Ag7AlF12 (P4_2/mnm) by ML-r²SCAN => plasma frequency 0.72 eV
ZrTiGa4Pd2 (Immm) by ML-r²SCAN => plasma frequency 3.25 eV
Ca2Hf3MgNi3Ir3 (R-3m) by ML-r²SCAN => plasma frequency 3.22 eV
Hf5Fe4Ir (P4/mmm) by ML-r²SCAN => plasma frequency 3.33 eV
La8Co18Ni15P5Rh6 (P-1) by ML-r²SCAN => plasma frequency 2.01 eV
LaIn2Bi (P4/mmm) by ML-r2SCAN+rVV10 => plasma frequency 6.13 eV
ZrPtCuTi (P-6m2) by ML-r²SCAN => plasma frequency 3.00 eV
ZnHf4Se8 (P3m1) by ML-r2SCAN+rVV10 => plasma frequency 2.51 eV
Y3Ga8Te3 (Cmcm) by ML-r²SCAN => plasma frequency 2.92 eV
VMnRh6 (P4/mmm) by ML-r²SCAN => plasma frequency 4.73 eV
Yb7Co4InGe12 (P4/m) by ML-r²SCAN => plasma frequency 1.98 eV
TiTc2 (R-3m) by ML-r²SCAN => plasma frequency 4.76 eV
RePd6Al5 (Cmmm) by ML-r²SCAN => plasma frequency 4.10 eV
Lu2Co3Ru (P63/mmc) by ML-r²SCAN => plasma frequency 3.08 eV
Y2NiGa8 (P4/mmm) by ML-r²SCAN => plasma frequency 5.33 eV
LaPa2Bi2Ir2Ru6 (P4/nmm) by ML-r²SCAN => plasma frequency 3.18 eV
VMoIrSi (F-43m) by ML-r²SCAN => plasma energy in r2SCAN 2.40 eV
FrNaN4 (I4_1/amd) by ML-r²SCAN => plasma frequency 2.17 eV
Mg4Te4Pt3Au2 (C2/m) by ML-r²SCAN => plasma frequency 2.63 eV
HoCoSn2 (P-1) by ML-r²SCAN => plasma frequency 1.97 eV
Pt4AuPd15 (P4/mmm) by ML-r²SCAN => plasma frequency 5.43 eV
ordered Mg2In0.5Ga2.5 (P4/mmm) by ML-r²SCAN => plasma frequency 8.81 eV
SrZr2In5Ga2Pd2 (Cm) by ML-r²SCAN => plasma frequency 3.14 eV
La2PtCuGe4 (Amm2) by ML-r²SCAN => plasma frequency 3.67 eV
Zr2Sc15Ga16As3C23 (Cm) by ML-r²SCAN => plasma frequency 2.04 eV
Y5Ge2Bi (I4/mcm) by ML-r2SCAN, from the Fermi surface => mean plasma frequency 1.85 eV
Y2Ni4ZnGa3 (P6_3/m) by ML-r²SCAN => plasma frequency 3.80 eV
Mn2GaN (R3m) by ML-r²SCAN => plasma frequency 2.70 eV
CaRhIr2Zn4 (Pbcm) by ML-r²SCAN => plasma frequency 3.48 eV
DyPt3Si2 (Imma) by ML-r²SCAN => plasma frequency 3.38 eV
Sr3YZn8 (R3m) by ML-r²SCAN => plasma frequency 4.21 eV
LaGe2 (lanthanum digermanide) (Cmcm) by ML-r²SCAN => plasma frequency 4.29 eV